Learned estimates of DFT results for materials that may not exist (not simulated directly):

With ML-HSE06+SOC, we obtain for the MgS0.25Se0.6875Te0.0625/InxAl1−xAs (x = 0.875) heterojunction on In0.75Al0.25P(001) (remark: this method failed a lab check) an Ec(second layer) - Ec(first layer) of -0.94 eV.

Calculations on In0.4375Al0.5625As/MgS on CdS0.5625Se0.4375(001) with ML-HSE06+SOC (remark: this method failed a lab check) yield an Ec(second layer) - Ec(first layer) of 0.51 eV.

Calculations on the In0.9375Ga0.0625As0.5P0.5/In0.375Al0.3125Ga0.3125As heterojunction on GaAs(001) with ML-HSE06+SOC (remark: this method failed a lab check) yield an Ec(second layer) - Ec(first layer) of 0.36 eV.

With ML-HSE06+SOC, we obtain for the InxAl1−xN (x = 0.125)/InxAl1−xN (x = 0.0625) heterojunction on GaN(10−10) (remark: this method failed a lab check) an Ec(second layer) - Ec(first layer) of 0.31 eV.

With ML-HSE06+SOC, we obtain for GaAs0.25Sb0.75/Hg0.5625Zn0.4375S0.375Te0.625 on GaAs(110) (remark: this method failed a lab check) an Ec(second layer) - Ec(first layer) of -0.44 eV.

Calculations on the GaAs/CdSe heterojunction on GaAs(110) with ML-HSE06+SOC (remark: this method failed a lab check) yield an Ec(second layer) - Ec(first layer) of -0.53 eV.

Calculations on the In0.5625Al0.0625Ga0.375As/InxAl1−xAs (x = 0.5625) heterojunction on In0.5Ga0.5As(001) with ML-HSE06+SOC (remark: this method failed a lab check) yield an Ec(second layer) - Ec(first layer) of 0.41 eV.

Calculations on the GaAs/AlxGa1−xP (x = 0.5) heterojunction on GaP(001) with ML-HSE06+SOC (remark: this method failed a lab check) yield an Ec(second layer) - Ec(first layer) of -0.24 eV.

Calculations on the InxGa1−xAs (x = 0.375)/ZnxMg1−xSe (x = 0.4375) heterojunction on AlP(001) with ML-HSE06+SOC (remark: this method failed a lab check) yield an Ec(second layer) - Ec(first layer) of 0.37 eV.

Calculations on the AlSb/InAs1−xPx (x = 0.5) heterojunction on GaSb(001) with ML-HSE06+SOC (remark: this method failed a lab check) yield an Ec(second layer) - Ec(first layer) of -1.18 eV.

With ML-HSE06+SOC, we obtain for the In0.375Al0.625As0.5625Sb0.4375/Al0.4375Ga0.5625As0.5625Sb0.4375 heterojunction on InP(001) (remark: this method failed a lab check) an Ec(second layer) - Ec(first layer) of -0.02 eV.

With ML-HSE06+SOC, we obtain for Si0.28125Ge0.71875/Ge0.96875Sn0.03125 on Si(110) (remark: this method failed a lab check) an Ec(second layer) - Ec(first layer) of -0.06 eV.

With ML-HSE06+SOC, we obtain for the ZnxCd1−xTe (x = 0.1875)/CdTe heterojunction on Zn0.125Cd0.875Te(001) (remark: this method failed a lab check) an Ec(second layer) - Ec(first layer) of -0.06 eV.

Calculations on the InxGa1−xAs (x = 0.25)/In0.125Al0.0625Ga0.8125As heterojunction on GaAs(001) with ML-HSE06+SOC (remark: this method failed a lab check) yield an Ec(second layer) - Ec(first layer) of 0.15 eV.

Calculations on the InAs1−xPx (x = 0.5625)/InxAl1−xSb (x = 0.125) heterojunction on GaSb(001) with ML-HSE06+SOC (remark: this method failed a lab check) yield an Ec(second layer) - Ec(first layer) of 1.14 eV.

Calculations on Al0.125Ga0.875As/Al0.25Ga0.75As0.1875P0.8125 on Al0.9375Ga0.0625As(001) with ML-HSE06+SOC (remark: this method failed a lab check) yield an Ec(second layer) - Ec(first layer) of 0.00 eV.

With ML-HSE06+SOC, we obtain for the InxGa1−xSb (x = 0.5)/Hg0.6875Cd0.3125Se0.1875Te0.8125 heterojunction on CdS0.1875Te0.8125(110) (remark: this method failed a lab check) an Ec(second layer) - Ec(first layer) of -0.42 eV.

Calculations on the In0.1875Al0.125Ga0.6875As/AlxGa1−xAs (x = 0.0625) heterojunction on GaAs(110) with ML-HSE06+SOC (remark: this method failed a lab check) yield an Ec(second layer) - Ec(first layer) of 0.05 eV.

With ML-HSE06+SOC, we obtain for the In0.4375Ga0.5625As0.0625P0.9375/InxGa1−xSb (x = 0.5625) heterojunction on Si(001) (remark: this method failed a lab check) an Ec(second layer) - Ec(first layer) of -0.33 eV.

Calculations on the Al0.875Ga0.125As0.8125P0.1875/Al0.1875Ga0.8125As0.5P0.5 heterojunction on GaAs(001) with ML-HSE06+SOC (remark: this method failed a lab check) yield an Ec(second layer) - Ec(first layer) of 0.18 eV.

Calculations on the InxGa1−xAs (x = 0.5)/Al0.625Ga0.375As0.6875Sb0.3125 heterojunction on GaSb(110) with ML-HSE06+SOC (remark: this method failed a lab check) yield an Ec(second layer) - Ec(first layer) of 0.83 eV.

With ML-HSE06+SOC, we obtain for the InxGa1−xAs (x = 0.5)/InxGa1−xP (x = 0.875) heterojunction on InAs(110) (remark: this method failed a lab check) an Ec(second layer) - Ec(first layer) of 0.33 eV.

Calculations on the Al0.0625Ga0.9375P0.5Sb0.5/InxGa1−xAs (x = 0.3125) heterojunction on Ge0.9Sn0.1(001) with ML-HSE06+SOC (remark: this method failed a lab check) yield an Ec(second layer) - Ec(first layer) of -0.73 eV.

Calculations on the InxGa1−xAs (x = 0.9375)/InxGa1−xSb (x = 0.1875) heterojunction on GaSb(110) with ML-HSE06+SOC (remark: this method failed a lab check) yield an Ec(second layer) - Ec(first layer) of 0.91 eV.